Machine-learning estimates, not calculations

compound; functional; remark; work of separation [J/m²]
Ni3Si(100) [Pm-3m]/TaN(100) [Fm-3m] interface; ML-r²SCAN+rVV10; -; 3.62
Ir2Si(100) [Pnma]/GaP(100) [F-43m] interface; ML-r²SCAN+rVV10; this method failed a lab check: work of separation; 3.82
Fd-3m LiGa(111) on Pm-3m TaIr3(110); ML-r²SCAN+rVV10; -; 3.8
Fd-3m C(111) on R-3 CrGeTe3(0001); ML-r²SCAN+rVV10; -; 1.92
CdS(0001)A [P63mc]/SrCaSi(001) [Pnma] interface; ML-r²SCAN+rVV10; -; 1.43
PdTe2(0001) [P-3m1]/TiSi(210) [Pnma] interface; ML-r²SCAN+rVV10; -; 1.31
R-3m KBiS2(11-20) on R-3m RbErO2(0001); ML-r²SCAN+rVV10; -; 0.26
P63/mmc NiSb(0001) on Cmcm CaAg(001); ML-r²SCAN+rVV10; -; 2.38
W-ended WC(0001)/NiAl(110) interface; ML-r²SCAN+rVV10; this method has passed no lab check, and failed one on pairs that react; 4.41
YMg(110) [Pm-3m]/Al(111) [Fm-3m] interface; ML-r²SCAN+rVV10; -; 2.18
TaNi3(100) [Pmmn]/AlWO4(20-1) [C2/m] interface; ML-r²SCAN+rVV10; this method failed a lab check: work of separation; 1.42
Ru4Si3(010) [Pnma]/Ca3VN3(010) [Cmcm] interface; ML-r²SCAN+rVV10; this method failed a lab check: work of separation; 1.34
I4/mcm Ni2B(101) on Pnma NiSi(001); ML-r²SCAN+rVV10; -; 4.11
MnSb(10-10) [P63/mmc]/BN(110) [F-43m] interface; ML-r²SCAN+rVV10; this method failed a lab check: work of separation; 0.38
Cr2O3(10-11) [R-3c]/SrHfO3(001) [Pnma] interface; ML-r²SCAN+rVV10; -; 1.88
TiAl(101) on YAlO3(010) (orthorhombic perovskite structure); ML-r²SCAN+rVV10; this method failed a lab check: a work of adhesion's change between two substrates; 2.61
Pnma Ir2Si(100) on F-43m ZnS(110); ML-r²SCAN+rVV10; this method failed a lab check: work of separation; 1.84
CuAl2(110) [I4/mcm]/ZnTe(111)A [F-43m] interface; ML-r²SCAN+rVV10; this method failed a lab check: work of separation; 1.11
Pm-3m TmTl(111) on P41212 Ti5Si4(100); ML-r²SCAN+rVV10; -; 2.61
P63/mmc Re(0001) on Pm-3n W(100); ML-r²SCAN+rVV10; -; 6
V3B4(001) [Immm]/TaRu(110) [P4/mmm] interface; ML-r²SCAN+rVV10; -; 5.32
MoSi2(001) [I4/mmm]/Ti5Si4(001) [P41212] interface; ML-r²SCAN+rVV10; -; 3.57
Ta4N5(100) [I4/m]/NbGe2(10-11) [P6222] interface; ML-r²SCAN+rVV10; -; 2.19
InBr(010) [Cmcm]/CaF2(111) [Fm-3m] interface; ML-r²SCAN+rVV10; -; 0.26